Surrogate-model predictions

Crystal, Space group, Case, Method, Result
beta-silicon nitride, -, Y-for-Si substitution adjacent to an interstitial H atom (Y_Si–H_i), estimated HSE06 hybrid DFT, binding energy of the complex (positive if bound) for (Y_Si-H_i)[2-] formed from Y_Si[1-] + H_i[1-] -0.19 eV
silicon, -, substitutional O impurity adjacent to a substitutional Te impurity (OSi–TeSi), ML-estimated HSE06 hybrid DFT, binding energy of the complex (positive if bound) for Fermi level at the conduction band minimum 2.51 eV
α-quartz germania, -, Y-for-Ge substitution adjacent to a Zn-for-Ge substitution (YGe–ZnGe), estimated HSE06 hybrid DFT, binding energy of the complex (positive if bound) for neutral pair from neutral constituents 1.75 eV
alpha-aluminum oxide, -, As-for-O substitution adjacent to a Ga-for-Al substitution (AsO–GaAl), ML-estimated HSE06 hybrid DFT, binding energy of the complex (positive if bound) for (As_O-Ga_Al)[4+] formed from As_O[4+] + Ga_Al[0] 0.54 eV
cubic scandia, -, As-for-Sc substitution adjacent to a W-for-Sc substitution (AsSc–WSc), ML-estimated HSE06 hybrid DFT, binding energy of the complex (positive if bound) for (As_Sc-W_Sc)[2-] formed from As_Sc[2-] + W_Sc[0] 1.09 eV
indium phosphide, -, Mg-for-In substitution adjacent to an interstitial C atom (Mg_In–C_i), surrogate HSE06 hybrid DFT, binding energy of the complex (positive if bound) for (Mg_In-C_i)[0] formed from Mg_In[1-] + C_i[1+] 0.82 eV
wurtzite AlN, P63mc, As on N's site next to Zn on Al's site, surrogate HSE06 hybrid DFT, binding energy of the complex (positive if bound) for neutral pair from neutral constituents 1.63 eV
HfZrO4, Pc, "In on Hf's site next to interstitial Cr, an ordered alloy", ML-estimated HSE06 hybrid DFT, binding energy of the complex (positive if bound) for (In_Hf-Cr_i)[3+] formed from In_Hf[1-] + Cr_i[4+] 1.14 eV
rutile tin dioxide, P42/mnm, Al-for-Sn substitution adjacent to a W-for-Sn substitution (AlSn–WSn), estimated HSE06 hybrid DFT, binding energy of the complex (positive if bound) for (Al_Sn-W_Sn)[1+] formed from Al_Sn[1-] + W_Sn[2+] 1.02 eV
gallium nitride, -, La-for-Ga substitution adjacent to a Ta-for-Ga substitution (LaGa–TaGa), ML-HSE06 hybrid DFT, binding energy of the complex (positive if bound) for (La_Ga-Ta_Ga)[2+] formed from La_Ga[0] + Ta_Ga[2+] 0.27 eV
beta-gallium(III) oxide, -, O-site vacancy adjacent to an interstitial Cu atom (V_O–Cu_i), estimated HSE06 hybrid DFT, binding energy of the complex (positive if bound) for (V_O-Cu_i)[1-] formed from V_O[0] + Cu_i[1-] 1.03 eV
low quartz (silica), -, C-for-Si substitution adjacent to an interstitial Li atom (C_Si–Li_i), surrogate HSE06 hybrid DFT, binding energy of the complex (positive if bound) for neutral pair from neutral constituents 1.89 eV
baddeleyite-type hafnia, -, W-for-Hf substitution adjacent to an interstitial Na atom (W_Hf–Na_i), ML-predicted HSE06 hybrid DFT, binding energy of the complex (positive if bound) for neutral pair from neutral constituents 1.14 eV
zinc oxide, -, Se-for-O substitution adjacent to a Zn interstitial (Se_O–Zn_i), ML-estimated HSE06 hybrid DFT, binding energy of the complex (positive if bound) for Fermi level at the conduction band minimum 0.29 eV
zinc blende Si0.5Ge0.5, -, "B-for-Ge substitution adjacent to a P-for-Ge substitution (BGe–PGe), chemically ordered alloy", surrogate HSE06 hybrid DFT, binding energy of the complex (positive if bound) for (B_Ge-P_Ge)[0] formed from B_Ge[1-] + P_Ge[1+] 0.2 eV
hafnon (hafnium silicate), -, Cd-for-Si substitution adjacent to a Hf-site vacancy (CdSi–VHf), estimated HSE06 hybrid DFT, binding energy of the complex (positive if bound) for (Cd_Si-V_Hf)[2-] formed from Cd_Si[2-] + V_Hf[0] 1.51 eV
diamond-cubic Ge, Fd-3m, Mn on Ge's site next to interstitial N, ML-HSE06 hybrid DFT, binding energy of the complex (positive if bound) for Fermi level at the valence band maximum 0.82 eV
InGaZnO4, P2/m, "Zr on In's site next to interstitial F, an ordered alloy", ML-HSE06 hybrid DFT, binding energy of the complex (positive if bound) for Fermi level in the middle of the gap 0.55 eV
4H-SiC, P63mc, interstitial Cr next to interstitial H, estimated HSE06 hybrid DFT, binding energy of the complex (positive if bound) for (Cr_i-H_i)[1+] formed from Cr_i[1+] + H_i[0] 2.06 eV
zinc blende ZnS, -, Sn-for-Zn substitution adjacent to an interstitial K atom (Sn_Zn–K_i), ML-HSE06 hybrid DFT, binding energy of the complex (positive if bound) for neutral pair from neutral constituents 0.6 eV
carbon, Fd-3m, substitutional Cl impurity adjacent to an interstitial K atom (Cl_C–K_i), ML-estimated HSE06 hybrid DFT, binding energy of the complex (positive if bound) for Fermi level in the middle of the gap 0.48 eV
bixbyite In2O3, Ia-3, "Sn on In's site next to interstitial vanadium (V, which isn't a vacancy)", ML-estimated HSE06 hybrid DFT, binding energy of the complex (positive if bound) for (Sn_In-vanadium_i)[1+] formed from Sn_In[1+] + vanadium_i[1+] + e⁻ -0.28 eV
α-beryllium oxide, -, Hf-for-Be substitution adjacent to a La-for-Be substitution (HfBe–LaBe), ML-HSE06 hybrid DFT, binding energy of the complex (positive if bound) for Fermi level in the middle of the gap -1.02 eV
cubic calcium fluoride, -, Be-for-Ca substitution adjacent to an interstitial N atom (Be_Ca–N_i), surrogate HSE06 hybrid DFT, binding energy of the complex (positive if bound) for (Be_Ca-N_i)[3-] formed from Be_Ca[2-] + N_i[1-] 0.19 eV
antiferrodistortive STO, -, Be-for-Sr substitution adjacent to a Sr-site vacancy (BeSr–VSr), ML-HSE06 hybrid DFT, binding energy of the complex (positive if bound) for (Be_Sr-V_Sr)[2-] formed from Be_Sr[0] + V_Sr[2-] 0.08 eV
cadmium telluride, -, Hf-for-Cd substitution adjacent to an interstitial Cl atom (Hf_Cd–Cl_i), ML-HSE06 hybrid DFT, binding energy of the complex (positive if bound) for (Hf_Cd-Cl_i)[3+] formed from Hf_Cd[2+] + Cl_i[1+] -0.24 eV
zinc-blende GaSb, F-43m, Ca on Ga's site next to Si on Sb's site, ML-estimated HSE06 hybrid DFT, binding energy of the complex (positive if bound) for (Ca_Ga-Si_Sb)[1-] formed from Ca_Ga[1-] + Si_Sb[1-] + h⁺ 0.08 eV
MgO, Fm-3m, vacancy of O next to a vacancy of O, ML-HSE06 hybrid DFT, binding energy of the complex (positive if bound) for Fermi level at the conduction band minimum 0.1 eV
h-boron nitride, -, C-for-B substitution adjacent to a Si-for-N substitution (CB–SiN), ML-HSE06 hybrid DFT, binding energy of the complex (positive if bound) for (C_B-Si_N)[1+] formed from C_B[1+] + Si_N[0] 1.75 eV
cubic yttria, -, Si-for-Y substitution adjacent to a Sn-for-Y substitution (SiY–SnY), ML-HSE06 hybrid DFT, binding energy of the complex (positive if bound) for (Si_Y-Sn_Y)[3-] formed from Si_Y[1-] + Sn_Y[2-] 0.47 eV
tetragonal tin monoxide, -, Na-for-Sn substitution adjacent to an interstitial Li atom (Na_Sn–Li_i), surrogate HSE06 hybrid DFT, binding energy of the complex (positive if bound) for neutral pair from neutral constituents 1.01 eV
CuAu-I ordered In0.5Ga0.5As, P-4m2, "Al-for-Ga substitution adjacent to a Cd-for-In substitution (AlGa–CdIn), chemically ordered alloy", surrogate HSE06 hybrid DFT, binding energy of the complex (positive if bound) for (Al_Ga-Cd_In)[1-] formed from Al_Ga[0] + Cd_In[1-] -0.02 eV